ML estimates for real and hypothetical materials (not simulated directly)

compound & space group & method & remark & κ$_{ph}$,min [W/(m·K)] \\
\hline
tetragonal MgLaMn$_{4}$Si$_{4}$ & P4/mmm, No. 123 & ML-r2SCAN & probably metallic, and in good metals electrons carry most of the heat & 1.14 \\
RbAgS & Cmcm & ML-r2SCAN+rVV10 & - & 0.318 \\
Co2WGe & P4/mmm & ML-r2SCAN & probably metallic, and in good metals electrons carry most of the heat & 1.24 \\
CuAgMo3W3S8 & C2/m & ML-r2SCAN & - & 0.731 \\
monoclinic Li(NH$_{3}$)OH & P2$_{1}$/c, No. 14 & ML-r2SCAN+rVV10 & - & 1.70 \\
tetragonal Cu$_{2}$Si$_{2}$O$_{5}$ & I422, No. 97 & ML-r2SCAN+U & - & 1.01 \\
CaLaGaCu2WO9 & C2/m & ML-r2SCAN & - & 1.37 \\
LaSi2Ge & Pm-3m & ML-r2SCAN & probably metallic, and in good metals electrons carry most of the heat & 0.807 \\